compound & method & remark & result \\
\hline
SrPd$_2$(100) on top of MgAl$_2$Se$_4$(0001) & ML-r2SCAN+rVV10 & this method failed a lab check & interface separation energy 0.65 J m-2 \\
GaAs/Al0.5625In0.4375Sb0.9375P0.0625 on GaAs(001) & ML-HSE06 with spin–orbit coupling & this method failed a lab check & valence band offset ΔE$_v$ (positive if lower in Al$_{0.5625}$In$_{0.4375}$Sb$_{0.9375}$P$_{0.0625}$) -0.95 eV \\